Estimated by a model fitted to DFT

Formula & Case & Functional & Remark & Result \\
\hline
tetragonal SrTiO3 & substitutional P on the Sr sublattice beside a C atom occupying a Sr site & estimated HSE06 & shallow levels aren't counted & ε(-1/-3) above the valence band maximum 3.24 eV \\
polar orthorhombic HfO2 & Lu atom occupying a Hf site next to Ta at a Hf site & ML-predicted HSE06 & - & complex binding energy, Lu_Hf(-1) + Ta_Hf(-1) → Lu_Hf–Ta_Hf(-2) -0.09 eV \\
theta-Al2O3 & Be_Al-V_Al complex & surrogate HSE06 & - & equilibrium binding energy at mid-gap -1.34 eV \\
beta-Ga2O3 & substitutional Ba on the Ga site in the first coordination shell of S at a site normally held by O & estimated HSE06 & - & binding energy (positive if they attract) (Fermi level at the host's own trapped hole's level) 1.52 eV \\